These calculated values have been blurred a little, so none is exact.

For an AlP₀.₅As₀.₅/GaP₀.₁₈₇₅As₀.₈₁₂₅ heterostructure (substrate: GaAs(110)), the approximate HSE06 + spin-orbit coupling electron barrier from the first layer into the second is about 0.1 eV.
Here the electron barrier from the first layer into the second for GaSb/Al0.4375Ga0.5625As0.0625Sb0.9375 on GaSb(001) is given by approximate HSE06 + spin-orbit coupling as 0.39 eV.
The approximate HSE06 + spin-orbit coupling result for the electron barrier from the first layer into the second of a GaSb/In₀.₀₆₂₅Ga₀.₉₃₇₅As₀.₃₁₂₅Sb₀.₆₈₇₅ heterostructure (substrate: InAs(001)) is about -0.43 eV.
For In0.6875Ga0.3125P/InP on InP(001), approximate HSE06 + spin-orbit coupling gives the electron barrier from the first layer into the second as -0.02 eV.
For reference, the approximate HSE06 + spin-orbit coupling electron barrier from the first layer into the second for a Ga₀.₆₈₇₅Al₀.₃₁₂₅As/GaSb₀.₁₂₅As₀.₈₇₅ heterostructure (substrate: GaAs(110)) is 0.00 eV.
In this work, the electron barrier from the first layer into the second for an Al₀.₇₅In₀.₂₅As/AlP₀.₁₂₅As₀.₈₇₅ heterostructure (substrate: Al₀.₈₇₅Ga₀.₁₂₅As(001)) at the approximate HSE06 + spin-orbit coupling level is about -0.22 eV.
Approximate HSE06 + spin-orbit coupling puts the electron barrier from the first layer into the second for an InP₀.₀₆₂₅As₀.₉₃₇₅/InP₀.₃₇₅As₀.₆₂₅ heterostructure (substrate: InAs(001)) at 0.1 eV.
Property: electron barrier from the first layer into the second; system: a Ga₀.₃₇₅In₀.₆₂₅As/Al₀.₆₂₅Ga₀.₃₇₅As₀.₂₅Sb₀.₇₅ heterostructure (substrate: InP(001)); approximate HSE06 + spin-orbit coupling value: 1.06 eV.
Based on approximate HSE06 + spin-orbit coupling, the electron barrier from the first layer into the second for a Ga₀.₆₈₇₅In₀.₃₁₂₅P/Ga₀.₅Al₀.₅As heterostructure (substrate: GaAs(001)) is estimated at 0.3 eV.
Next is a GaSb/In₀.₄₃₇₅Al₀.₅₆₂₅P₀.₁₈₇₅Sb₀.₈₁₂₅ heterostructure (substrate: GaSb(110)), where approximate HSE06 + spin-orbit coupling puts the electron barrier from the first layer into the second at 0.52 eV.
The electron barrier from the first layer into the second that approximate HSE06 + spin-orbit coupling assigns to Zn0.25Cd0.75Se/Zn0.8125Mg0.1875S0.25Te0.75 on InP(001) is about 0.95 eV.
The approximate HSE06 + spin-orbit coupling data give the electron barrier from the first layer into the second for MgSe/MgS0.8125Te0.1875 on MgSe(001) as 0.2 eV.
